Estimates, from a fitted model

For each compound: ML-estimated total thermal conductivity [W/(cm K)]; ML-estimated melting point [kelvin]; ML-estimated Debye temperature [K]; ML-estimated bulk modulus B [gigapascals]
MnSi2 | 0.103 1498 730 152
Yb0.02MgSi0.99Ge0.01N2O0.03 | 0.181 2126 870 182
Na2GdErF8 (I41/a) | 0.0316 1157 350 70
Ta5S2 | 0.0292 2234 290 190
OsBr4 | 0.0141 503 120 13.0
Zr0.93Y0.07O1.926 | 0.0390 2480 560 185
Rb3In2I6Cl3 | 0.00370 638 110 12.0
Cs2InAgF6 | 0.0103 1018 220 45.3
Zn0.7Mg0.3Se | 0.0423 1557 260 59
CuCo1.03Sn0.97S4 | 0.0205 1138 320 83
BeLa1.99Fe0.01O4 | 0.0296 2088 420 133
CsZn2Cl5 | 0.0071 620 170 14.2
GaBTe3 | 0.0205 954 190 30.1
TiZnBAs3 | 0.0489 1264 340 86
Rb3Sn4Br10Cl | 0.00349 595 130 14.3
Cs3InAs2 | 0.0063 908 120 15.3